Surrogate-model predictions for known or invented materials:

According to ML-r²SCAN, the lithium strontium neptunium sulfide Li₂Sr₃NpS₆ (space group C2/m) has a splitting between the top valence band and the next same-spin band of 0.030 eV.
At the ML-r2SCAN+U level, Ca₂HoCrFe₂Si₈O₂₄ (space group C2/c) shows a splitting between the top valence band and the next same-spin band of 0.003 eV.
At the ML-r2SCAN+U level, the cesium uranium fluoride CsUF₆ (space group R-3) shows a splitting between the top valence band and the next same-spin band of 2.040 eV.
At the ML-r²SCAN level, Ce₃Ge₆N₁₁ (space group P2₁/c) shows a splitting between the top valence band and the next same-spin band of 0.000 eV.
According to ML-r2SCAN+U+rVV10, the thallium iron bromide Tl₃Fe₂Br₈ (space group P1) has a splitting between the top valence band and the next same-spin band of 0.243 eV.
At the ML-r2SCAN+rVV10 level, the europium yttrium selenide EuY₂Se₄ (space group Pnma) shows a splitting between the top valence band and the next same-spin band of 0.000 eV.
At the ML-r2SCAN+U level, the manganese cobalt oxide MnCo₃O₈ (space group Cm) shows a splitting between the top valence band and the next same-spin band of 0.108 eV.
At the ML-r²SCAN level, K₂Np(PN₄)₂ (space group P-3) shows a splitting between the top valence band and the next same-spin band of 0.056 eV.
According to ML-r2SCAN+U, the barium nickel iridium oxide Ba₂NiIr₂O₆ (space group C2/m) has a splitting between the top valence band and the next same-spin band of 0.068 eV.
At the ML-r2SCAN+rVV10 level, the lithium gadolinium zinc selenide LiGdZnSe₃ (space group Cmcm) shows a splitting between the top valence band and the next same-spin band of 0.026 eV.
At the ML-r2SCAN+U level, Co₂ZrC₄O₁₂ (space group P4/nbm) shows a splitting between the top valence band and the next same-spin band of 0.007 eV.
At the ML-r2SCAN+rVV10 level, Cs₆Ac₃Np₃Cd₂Te₁₄ (space group Fdd2) shows a splitting between the top valence band and the next same-spin band of 0.008 eV.
At the ML-r²SCAN level, Mg3PuRe2N8 (space group P-3m1) shows a splitting between the top valence band and the next same-spin band of 0.087 eV.
At the ML-r2SCAN+rVV10 level, C₃₂H₂₈Co₃Cl₆O₁₀ (space group P-1) shows a splitting between the top valence band and the next same-spin band of 0.112 eV.
According to ML-r²SCAN, the lithium ruthenium fluoride LiRuF₆ (space group F-43m) has a splitting between the top valence band and the next same-spin band of 0.015 eV.
At the ML-r2SCAN+U+rVV10 level, the lithium cobalt chloride LiCoCl₃ (space group P2₁/m) shows a splitting between the top valence band and the next same-spin band of 0.012 eV.
According to ML-r2SCAN+U, the lead niobium iridium oxide PbNbIrO₆ (space group P-31c) has a splitting between the top valence band and the next same-spin band of 0.046 eV.
According to ML-r2SCAN+U, Ba3SmFe3MoO12 (space group P-3m1) has a splitting between the top valence band and the next same-spin band of 0.012 eV.
At the ML-r2SCAN+U level, Ra₃CoAs₂O₉ (space group P-3m1) shows a splitting between the top valence band and the next same-spin band of 0.016 eV.
At the ML-r2SCAN+U+rVV10 level, Ce₂Hf₃Mn₃Fe₂I₃₀ (space group P4₂) shows a splitting between the top valence band and the next same-spin band of 0.007 eV.
At the ML-r2SCAN+U level, MgBiV(P₂O₇)₂ (space group P4/mmm) shows a splitting between the top valence band and the next same-spin band of 0.009 eV.
At the ML-r2SCAN+U+rVV10 level, CH₁₀Br₃MnNO₂ (space group P2₁/c) shows a splitting between the top valence band and the next same-spin band of 0.007 eV.
At the ML-r²SCAN level, LiLa5Co2Mo3O20 (space group C2/m) shows a splitting between the top valence band and the next same-spin band of 0.021 eV.
According to ML-r2SCAN+U, MgInFeCuF₁₂ (space group Ibca) has a splitting between the top valence band and the next same-spin band of 0.013 eV.